Neural-network predictions for known or invented materials (not simulated directly)

Q: What does ML-r²SCAN+rVV10 give for amorphous N56Ta44 at 2.994 g/cm³ (remark: a learned potential made the glass)?
A: The Young's modulus E is 343 GPa.

Q: What does ML-r²SCAN+rVV10 give for amorphous W55Mg45 oxide (remark: a learned potential made the glass)?
A: The Young's modulus E is 59 GPa.

Task: estimate the ML-r²SCAN+rVV10 result for silicon calcium oxynitride glass (Si0.81Ca0.19O1.339N0.314) (remark: a learned potential made the glass).
Answer: Young's modulus E 89 GPa

Q: What does ML-r²SCAN+rVV10 give for SiHfOx glass (Si:Hf = 51:49) (remark: a learned potential made the glass)?
A: The Young's modulus E is 89 GPa.

Task: estimate the ML-r²SCAN+rVV10 result for Si0.56Nb0.4Ca0.04O2.16 glass (remark: a learned potential made the glass).
Answer: Young's modulus E 59 GPa

Task: estimate the ML-r2SCAN result for glassy Fe0.51Ga0.25B0.24 (remark: a learned potential made the glass; the modulus is about 15% above a fully relaxed glass's).
Answer: Young's modulus E 146 GPa

Task: estimate the ML-r2SCAN result for amorphous W29Fe29Ga30P12 (remark: a learned potential made the glass; the modulus is about 15% above a fully relaxed glass's).
Answer: Young's modulus E 141 GPa

Task: estimate the ML-r²SCAN+rVV10 result for amorphous B39Si39H22 at 2.405 g/cm³ (remark: a learned potential made the glass).
Answer: Young's modulus E 158 GPa

Task: estimate the ML-r²SCAN+rVV10 result for Hf0.73Al0.14Sc0.09Nb0.04O1.9 glass (remark: a learned potential made the glass).
Answer: Young's modulus E 148 GPa

Q: What does ML-r²SCAN+rVV10 give for amorphous Si57Zr43 at 2.292 g/cm³ (remark: a learned potential made the glass)?
A: The Young's modulus E is 132 GPa.

Q: What does ML-r²SCAN+rVV10 give for Ge0.46Ag0.28Te0.2S0.06 glass (remark: a learned potential made the glass)?
A: The Young's modulus E is 47.8 GPa.

Q: What does ML-r²SCAN+rVV10 give for Al0.77Ta0.23Ox glass (remark: a learned potential made the glass)?
A: The Young's modulus E is 142 GPa.

Q: What does ML-r²SCAN+rVV10 give for Ta0.67Ti0.26Ge0.07O2.33 glass (remark: a learned potential made the glass)?
A: The Young's modulus E is 94 GPa.

Q: What does ML-r²SCAN+rVV10 give for Al0.47Hf0.3Si0.23O1.76 glass (remark: a learned potential made the glass)?
A: The Young's modulus E is 125 GPa.

Q: What does ML-r²SCAN+rVV10 give for Sn0.53In0.36Ge0.11O1.82 glass (remark: a learned potential made the glass)?
A: The Young's modulus E is 115 GPa.

Q: What does ML-r²SCAN+rVV10 give for amorphous Ta36La34Hf30 oxide (remark: a learned potential made the glass)?
A: The Young's modulus E is 100 GPa.